Estimates, from a fitted model

For each compound: ML-estimated bandgap [electron volts]; ML-estimated linear expansion coefficient [10⁻⁶/K]
K$_2$VLi$_{0.7}$Ag$_{0.3}$Se$_4$: 1.45, 26.4
K$_{0.84}$Rb$_{0.16}$B$_5$PbO$_9$: 3.15, 17.6
HgEuSiSe$_4$: 2.16, 12.9
InCs$_3$As$_2$: 1.11, 27.4
Ni$_3$Nb$_2$ZrMgO$_{11}$: 2.82, 9.3
LaSeCl: 2.59, 15.9
CsTlP$_2$Se$_8$: 1.99, 23.1
CuCa(OLi)$_4$·Li$_2$O: 2.72, 16.5